Machine-learning estimates, not calculations

Fm-3m Al(110) on Fdd2 Ba3P4(010) / ML-r2SCAN+rVV10 (remark: this method failed a lab check: work of separation) / W_sep 0.8 J/m^2
orthorhombic IrSi(010)/rhombohedral As(0001) / ML-r2SCAN+rVV10 / W_sep 1.64 J/m^2